Surrogate-model predictions

* iridium oxide (101) covered by calcium(111): ML-predicted r²SCAN+rVV10 work of separation 4.1 J/m²
* yttrium hexaboride (111) covered by V3Ge(111): ML-predicted r²SCAN+rVV10 work of separation 3.3 J/m²
* Zr5Al3C(10-11) covered by chromium(110): ML-predicted r²SCAN+rVV10 work of separation 3 J/m²
* iron(111) covered by tantalum trisulfide (10-2): ML-predicted r²SCAN+rVV10 work of separation 2.3 J/m²
* NaRhO2(10-14) covered by lead(111): ML-predicted r²SCAN+rVV10 (remark: this method failed a lab check: work of separation) work of separation 1.2 J/m²
* Cs2P3(001) covered by tetragonal molybdenum dioxide (001): ML-predicted r²SCAN+rVV10 (remark: this method failed a lab check: work of separation) work of separation 0.4 J/m²
* indium phosphide (100) covered by rhombohedral copper aluminum oxide (01-12): ML-predicted r²SCAN+rVV10 work of separation 0.8 J/m²
* bismuth sulfide (100) covered by ScAlCO(01-12): ML-predicted r²SCAN+rVV10 work of separation 0.6 J/m²
* P-6m2 WC(11-20) on P4/mbm Ta3B2(110): ML-predicted r²SCAN+rVV10 work of separation 5.2 J/m²
* lead selenide (100) covered by Ba3In2O6(001): ML-predicted r²SCAN+rVV10 work of separation 1.1 J/m²
* thallium(III) fluoride (101) covered by Ru7B3(10-10): ML-predicted r²SCAN+rVV10 (remark: this method failed a lab check: work of separation) work of separation 2.6 J/m²
* cubic cadmium selenide (100) covered by PtSn(10-11): ML-predicted r²SCAN+rVV10 (remark: this method failed a lab check: work of separation) work of separation 1.2 J/m²
* TbHg(100) covered by titanium aluminide (110): ML-predicted r²SCAN+rVV10 work of separation 2.6 J/m²
* Cu2CdSnTe4(101) covered by platinum(111): ML-predicted r²SCAN+rVV10 (remark: this method failed a lab check: work of separation) work of separation 2.3 J/m²
* chromium nitride (100) covered by BaPd(010): ML-predicted r²SCAN+rVV10 (remark: this method failed a lab check: work of separation) work of separation 1.2 J/m²
* cubic carbon(110) covered by FeNi3(110): ML-predicted r²SCAN+rVV10 (remark: this method failed a lab check: work of separation) work of separation 4.6 J/m²